Machine-learning estimates, not calculations

At the ML-r2SCAN+rVV10 level, Cu₃Au (110) deposited on Ni₃S₂ (101̄1) shows a W_sep of 1.9 J m⁻².

At the ML-r2SCAN+rVV10 level, ThNi₂ (101̄0) deposited on CaCrO₄ (100) (remark: this method failed a lab check: work of separation) shows a W_sep of 2.7 J m⁻².

At the ML-r2SCAN+rVV10 level, Cmcm CrB(111) on Fm-3m VH2(111) shows a W_sep of 3.4 J m⁻².

At the ML-r2SCAN+rVV10 level, the Cu (111)/layered boron nitride-type BN (0001) interface (remark: this method failed its lab check) shows a W_sep of 0.4 J m⁻².

According to ML-r2SCAN+rVV10, the Pd (001)/Nb₂C (0001) interface (remark: this method has passed no lab check, and failed one on pairs that react) has a W_sep of 5.6 J m⁻².

At the ML-r2SCAN+rVV10 level, tetragonal YSi₂ (103) deposited on NbP (103) shows a W_sep of 2 J m⁻².

According to ML-r2SCAN+rVV10, ThRh₃ (100) deposited on Te₂SO₇ (010) (remark: this method failed a lab check: work of separation) has a W_sep of 0.9 J m⁻².

At the ML-r2SCAN+rVV10 level, BaSiO₃ (001) deposited on KNbO₃ (100) shows a W_sep of 0.6 J m⁻².

According to ML-r2SCAN+rVV10, CoGa (111) deposited on RuO₂ (100) has a W_sep of 2.8 J m⁻².

According to ML-r2SCAN+rVV10, Cs (100) deposited on HoS (100) has a W_sep of 0.5 J m⁻².

At the ML-r2SCAN+rVV10 level, Ge (111) deposited on NaH (100) shows a W_sep of 0.7 J m⁻².

At the ML-r2SCAN+rVV10 level, Pd₃Te₂ (010) deposited on CuTe (001) shows a W_sep of 0.7 J m⁻².

According to ML-r2SCAN+rVV10, Co₂MnGa (100) deposited on MoN (101̄0) has a W_sep of 4.3 J m⁻².

According to ML-r2SCAN+rVV10, ZnCl₂ (010) deposited on NaCl (100) has a W_sep of 0.3 J m⁻².

At the ML-r2SCAN+rVV10 level, Ir₂P (110) deposited on Mg₂Si (110) (remark: this method failed a lab check: work of separation) shows a W_sep of 3 J m⁻².

At the ML-r2SCAN+rVV10 level, InP (100) deposited on As₂O₅ (100) shows a W_sep of 2.2 J m⁻².

According to ML-r2SCAN+rVV10, TaN (112̄0) (P6̄2m) deposited on RbLaS₂ (101̄4) (remark: this method failed a lab check: work of separation) has a W_sep of 0.8 J m⁻².

At the ML-r2SCAN+rVV10 level, TaNi₂ (001) deposited on Os (0001) shows a W_sep of 5 J m⁻².

At the ML-r2SCAN+rVV10 level, Al (100) deposited on KLaTe₂ (0001) (remark: this method failed a lab check: work of separation) shows a W_sep of 0.2 J m⁻².

According to ML-r2SCAN+rVV10, the Pb (001)/V₂C (111) interface (remark: this method has passed no lab check, and failed one on pairs that react) has a W_sep of 2 J m⁻².

At the ML-r2SCAN+rVV10 level, ThSe (100) deposited on OsP₂ (101) (remark: this method failed a lab check: work of separation) shows a W_sep of 2.9 J m⁻².

At the ML-r2SCAN+rVV10 level, Ge (100) deposited on ZnGa₂Se₄ (001) shows a W_sep of 1.5 J m⁻².

At the ML-r2SCAN+rVV10 level, NiMnSb (111) deposited on CoPt (001) shows a W_sep of 4.1 J m⁻².

According to ML-r2SCAN+rVV10, the Hf (0001)/Sr-terminated SrZrO₃ (010) interface (remark: this method failed a lab check: a work of adhesion's change between two substrates) has a W_sep of 1.3 J m⁻².

According to ML-r2SCAN+rVV10, P6/mmm NbAu2(10-10) on P63/mmc Os(0001) has a W_sep of 5.4 J m⁻².

According to ML-r2SCAN+rVV10, YH₂ (110) deposited on Rb₂PbCl₆ (110) (remark: this method failed a lab check: work of separation) has a W_sep of 3 J m⁻².

At the ML-r2SCAN+rVV10 level, TiSi₂ (010) (Cmcm) deposited on SrTiO₃ (100) (remark: this method failed a lab check: work of separation) shows a W_sep of 2 J m⁻².

According to ML-r2SCAN+rVV10, Zr₃Te (110) deposited on Mo₃Ga (110) has a W_sep of 4.7 J m⁻².

At the ML-r2SCAN+rVV10 level, Ir₂P (100) deposited on Cu₆Sn₅ (001) shows a W_sep of 3.2 J m⁻².

At the ML-r2SCAN+rVV10 level, the Ga (010)/MgB-terminated MgB₂ (101̄4) interface (remark: this method has passed no lab check, and failed one on pairs that react) shows a W_sep of 2.1 J m⁻².

At the ML-r2SCAN+rVV10 level, Pnnm Zr2Se(110) on P-6m2 ZrTe(10-11) shows a W_sep of 2.5 J m⁻².

At the ML-r2SCAN+rVV10 level, Sr(001) on B-ended HfB2(0001) (aluminium diboride structure) (remark: this method has passed no lab check, and failed one on pairs that react) shows a W_sep of 3 J m⁻².